Learned estimates of DFT results (not simulated directly):

According to ML-r2SCAN+rVV10, orthorhombic As<sub>3</sub>H<sub>13</sub>C<sub>12</sub>S<sub>2</sub>O<sub>4</sub> (C222<sub>1</sub>, no. 20) has a distance to the next conduction band of 0.0 eV. At the ML-r2SCAN+rVV10 level, trigonal CaSn<sub>2</sub>Te<sub>3</sub> (P-3m1, no. 164) shows a distance to the next conduction band of 0.2 eV. At the ML-r2SCAN+rVV10 level, triclinic V<sub>14</sub>F<sub>20</sub>O<sub>2</sub> (P-1, no. 2) shows a distance to the next conduction band of 0.7 eV. At the ML-r2SCAN level, monoclinic K<sub>2</sub>AcNpO<sub>6</sub> (P2<sub>1</sub>/c, no. 14) shows a distance to the next conduction band of 0.1 eV. According to ML-r2SCAN, monoclinic CaMoSO<sub>7</sub> (P2<sub>1</sub>, no. 4) has a distance to the next conduction band of 0.0 eV. At the ML-r2SCAN level, monoclinic Tl<sub>3</sub>OF (P2<sub>1</sub>/c, no. 14) shows a distance to the next conduction band of 0.2 eV. According to ML-r2SCAN, hexagonal cesium carbonate (Cs<sub>2</sub>CO<sub>3</sub>) (P6<sub>3</sub>/mmc, no. 194) has a distance to the next conduction band of 0.6 eV. At the ML-r2SCAN level, monoclinic RbLa<sub>2</sub>NbS<sub>6</sub> (C2/m, no. 12) shows a distance to the next conduction band of 0.3 eV. According to ML-r2SCAN+rVV10, orthorhombic Na<sub>3</sub>CdAtCl<sub>6</sub> (Imm2, no. 44) has a distance to the next conduction band of 1.9 eV. At the ML-r2SCAN level, Ca11Ge9As16 (P1) shows a distance to the next conduction band of 0.2 eV. According to ML-r2SCAN, orthorhombic Zr<sub>3</sub>V<sub>4</sub>Ag<sub>6</sub>Te<sub>3</sub>O<sub>28</sub> (Cmm2, no. 35) has a distance to the next conduction band of 0.1 eV. At the ML-r2SCAN level, monoclinic Na<sub>2</sub>Cu<sub>2</sub>TeO<sub>6</sub> (C2/m, no. 12) shows a distance to the next conduction band of 0.2 eV.